## ZrTiVFe2 [P-62m, no. 189]
ML-DFT (r2SCAN) results
mean sound speed: 3.2 km s⁻¹

## Ba2Ru7O18 [P-1, no. 2]
ML-DFT (r2SCAN) results
mean sound speed: 3.7 km s⁻¹

## Ba2LaInSe4 [P2/m, no. 10]
ML-r2SCAN+rVV10 results
mean sound speed: 2.2 km s⁻¹

## Sc3VCu3Ni3Pt2 [P-4m2]
ML-DFT (r2SCAN) results
mean sound speed: 2.7 km s⁻¹

## Zr3PdGa3 [C2/m, no. 12]
ML-DFT (r2SCAN) results
mean sound speed: 3.3 km s⁻¹

## Ba2GaSbO6 [Fm-3m, no. 225]
ML-DFT (r2SCAN) results
mean sound speed: 4.0 km s⁻¹

## Ba2Au3Zn4Ag [P-4m2, no. 115]
ML-DFT (r2SCAN) results
mean sound speed: 1.4 km s⁻¹

## Hf2Mg6Cu3F26 [P2/m, no. 10]
ML-DFT (r2SCAN) results
mean sound speed: 3.4 km s⁻¹

## Ca9Ta10Co6Pd2Au3 [Pmma, no. 51]
ML-DFT (r2SCAN) results
mean sound speed: 2.3 km s⁻¹

## NbWCo [Imma, no. 74]
ML-DFT (r2SCAN) results
mean sound speed: 3.2 km s⁻¹

## ZnInTe2 [R3m, no. 160]
ML-r2SCAN+rVV10 results
mean sound speed: 1.8 km s⁻¹

## LaRh5 [P6/mmm, no. 191]
ML-DFT (r2SCAN) results
mean sound speed: 2.8 km s⁻¹

## Ti2Ge4Al3 [P-3m1, no. 164]
ML-DFT (r2SCAN) results
mean sound speed: 3.7 km s⁻¹

## RbBaYO3 [P21/c]
ML-DFT (r2SCAN) results
mean sound speed: 2.6 km s⁻¹

## aluminium antimonide [P4/mmm, no. 123]
ML-r2SCAN+rVV10 results
mean sound speed: 1.9 km s⁻¹

## Ta3BeB3 [Immm, no. 71]
ML-DFT (r2SCAN) results
mean sound speed: 4.7 km s⁻¹

## Sc3V6Ga3Co2O21 [P-4, no. 81]
ML-r2SCAN+U results
mean sound speed: 4.5 km s⁻¹

## Ti3Ni3PtP4 [Pm]
ML-DFT (r2SCAN) results
mean sound speed: 3.8 km s⁻¹

## Zr3IrTe4 [P-43m, no. 215]
ML-DFT (r2SCAN) results
mean sound speed: 2.2 km s⁻¹

## Ru3Si2Al [Cmmm, no. 65]
ML-DFT (r2SCAN) results
mean sound speed: 4.3 km s⁻¹

## PtCu2Au [Cmmm, no. 65]
ML-DFT (r2SCAN) results
mean sound speed: 2.2 km s⁻¹

## Mn5Co6As [Immm, no. 71]
ML-DFT (r2SCAN) results
mean sound speed: 4.2 km s⁻¹

## SrIn2Ge2 [P-3m1]
ML-DFT (r2SCAN) results
mean sound speed: 2.5 km s⁻¹

## neodymium(III) formate [R3m, no. 160]
ML-DFT (r2SCAN) results
mean sound speed: 3.4 km s⁻¹

## Co2CuAs [Fm-3m, no. 225]
ML-DFT (r2SCAN) results
mean sound speed: 3.0 km s⁻¹

## Ca4PtNi12 [Im-3m, no. 229]
ML-DFT (r2SCAN) results
mean sound speed: 3.0 km s⁻¹

## Sc24Mn3Zn2Ni13Sb6 [R3m]
ML-DFT (r2SCAN) results
mean sound speed: 3.2 km s⁻¹

## LuMnF7 [P21/c, no. 14]
ML-r2SCAN+U results
mean sound speed: 3.1 km s⁻¹

## La8PdAl2 [P-1, no. 2]
ML-DFT (r2SCAN) results
mean sound speed: 1.7 km s⁻¹

## MnRh [Pm-3m]
ML-DFT (r2SCAN) results
mean sound speed: 3.1 km s⁻¹

## Sr4MgSn [P4/mmm]
ML-DFT (r2SCAN) results
mean sound speed: 2.2 km s⁻¹

## ordered K1.5Li1.5F4 [P-1, no. 2]
ML-DFT (r2SCAN) results
mean sound speed: 2.9 km s⁻¹